Estimates for ideal, clean interfaces

{"formula": "P21/m Ta2Se3(10-1) on Im-3m Ta(110)", "xc": "ML-r2SCAN+rVV10", "interfacial work of separation [J m⁻²]": 2.03}
{"formula": "I4/m Nb21S8(110) on I-42d CuAlS2(101)", "xc": "ML-r2SCAN+rVV10", "remark": "this method failed a lab check: work of separation", "interfacial work of separation [J m⁻²]": 2.55}
{"formula": "Im-3m Ta(110) on Fddd RuGa2(010)", "xc": "ML-r2SCAN+rVV10", "remark": "this method failed a lab check: work of separation", "interfacial work of separation [J m⁻²]": 3.97}
{"formula": "Fe2B(101) [I4/mcm]/TiTe2(0001) [P-3m1] stack", "xc": "ML-r2SCAN+rVV10", "interfacial work of separation [J m⁻²]": 1.17}
{"formula": "AuSn(10-11) [P63/mmc]/KBr(100) [Fm-3m] stack", "xc": "ML-r2SCAN+rVV10", "remark": "this method failed a lab check: work of separation", "interfacial work of separation [J m⁻²]": 0.4}
{"formula": "Sr(111) on ZrSiO4(101) (zircon structure)", "xc": "ML-r2SCAN+rVV10", "remark": "this method failed a lab check: a work of adhesion's change between two substrates", "interfacial work of separation [J m⁻²]": 1.4}
{"formula": "SrCO3(001) [Pnma]/ZnTiO3(0001) [R-3] stack", "xc": "ML-r2SCAN+rVV10", "interfacial work of separation [J m⁻²]": 0.93}
{"formula": "NiB(111) [Cmcm]/Pd(111) [Fm-3m] stack", "xc": "ML-r2SCAN+rVV10", "interfacial work of separation [J m⁻²]": 4.11}
{"formula": "I-42d CuAlS2(101) on R-3m BaSiF6(11-20)", "xc": "ML-r2SCAN+rVV10", "interfacial work of separation [J m⁻²]": 0.37}
{"formula": "Pm-3n V3Sn(100) on Pm-3m SrTl(111)", "xc": "ML-r2SCAN+rVV10", "interfacial work of separation [J m⁻²]": 1.94}
{"formula": "Pd4S(001) [P-421c]/ZrW2(110) [Fd-3m] stack", "xc": "ML-r2SCAN+rVV10", "interfacial work of separation [J m⁻²]": 5.36}
{"formula": "Pb(111) coating on YVO4(100)", "xc": "ML-r2SCAN+rVV10", "remark": "this method failed a lab check: a work of adhesion's change between two substrates", "interfacial work of separation [J m⁻²]": 0.44}
{"formula": "SrTiO3(100) [Pm-3m]/CaIn2P2(10-12) [P63/mmc] stack", "xc": "ML-r2SCAN+rVV10", "interfacial work of separation [J m⁻²]": 0.94}
{"formula": "ThTe(110) [Pm-3m]/AlSb(110) [F-43m] stack", "xc": "ML-r2SCAN+rVV10", "remark": "this method failed a lab check: work of separation", "interfacial work of separation [J m⁻²]": 1.07}
{"formula": "Pm-3m ZrRu(100) on R-3m BaSiF6(10-10)", "xc": "ML-r2SCAN+rVV10", "remark": "this method failed a lab check: work of separation", "interfacial work of separation [J m⁻²]": 0.71}
{"formula": "Fm-3m Pd(110) on C2/c NdNbO4(010)", "xc": "ML-r2SCAN+rVV10", "remark": "this method failed a lab check: work of separation", "interfacial work of separation [J m⁻²]": 1.15}
{"formula": "Hf2Si(001) [I4/mcm]/Na4OI2(001) [I4/mmm] stack", "xc": "ML-r2SCAN+rVV10", "remark": "this method failed a lab check: work of separation", "interfacial work of separation [J m⁻²]": 0.55}
{"formula": "Fm-3m HfN(100) on C2/m Lu2Si2O7(110)", "xc": "ML-r2SCAN+rVV10", "remark": "this method failed a lab check: work of separation", "interfacial work of separation [J m⁻²]": 1.81}
{"formula": "NbAs(101) [I41md]/HgIn(10-14) [R-3m] stack", "xc": "ML-r2SCAN+rVV10", "interfacial work of separation [J m⁻²]": 1.81}
{"formula": "DyH2(111) [Fm-3m]/SrCl2(111) [Fm-3m] stack", "xc": "ML-r2SCAN+rVV10", "remark": "this method failed a lab check: work of separation", "interfacial work of separation [J m⁻²]": 0.31}
{"formula": "YSi2(10-11) [P6/mmm]/Nb3Si(100) [P42/n] stack", "xc": "ML-r2SCAN+rVV10", "interfacial work of separation [J m⁻²]": 3.16}
{"formula": "Fm-3m PtIn2(111) on I4/m Ga2Te5(100)", "xc": "ML-r2SCAN+rVV10", "remark": "this method failed a lab check: work of separation", "interfacial work of separation [J m⁻²]": 0.62}
{"formula": "P4/nmm HfSiS(001) on Fm-3m TaN(100)", "xc": "ML-r2SCAN+rVV10", "interfacial work of separation [J m⁻²]": 1.24}
{"formula": "CoPt(101) [P4/mmm]/Te(10-10) [P3121] stack", "xc": "ML-r2SCAN+rVV10", "remark": "this method failed a lab check: work of separation", "interfacial work of separation [J m⁻²]": 1.66}
{"formula": "BaTe2(112) [I4/mcm]/MgCN2(01-12) [R-3m] stack", "xc": "ML-r2SCAN+rVV10", "interfacial work of separation [J m⁻²]": 0.46}
{"formula": "Pm-3m PdCu3(100) on Pnma Co2Si(100)", "xc": "ML-r2SCAN+rVV10", "interfacial work of separation [J m⁻²]": 3.71}
{"formula": "Pb(110) [Fm-3m]/Rb2SnCl6(110) [Fm-3m] stack", "xc": "ML-r2SCAN+rVV10", "remark": "this method failed a lab check: work of separation", "interfacial work of separation [J m⁻²]": 0.25}
{"formula": "RuAl(110) [Pm-3m]/CaCN2(01-12) [R-3m] stack", "xc": "ML-r2SCAN+rVV10", "remark": "this method failed a lab check: work of separation", "interfacial work of separation [J m⁻²]": 0.92}
{"formula": "Ti(0001) [P63/mmc]/AlAs(111)B [F-43m] stack", "xc": "ML-r2SCAN+rVV10", "remark": "this method failed a lab check: work of separation", "interfacial work of separation [J m⁻²]": 3.48}
{"formula": "CsPbBr3(010) [Pnma]/SnF4(001) [I4/mmm] stack", "xc": "ML-r2SCAN+rVV10", "interfacial work of separation [J m⁻²]": 0.32}
{"formula": "Si(100) [Fd-3m]/Ge(110) [Fd-3m] stack", "xc": "ML-r2SCAN+rVV10", "interfacial work of separation [J m⁻²]": 2.28}
{"formula": "Ag2O(100) [Pn-3m]/YTaO4(001) [P2/c] stack", "xc": "ML-r2SCAN+rVV10", "interfacial work of separation [J m⁻²]": 1.07}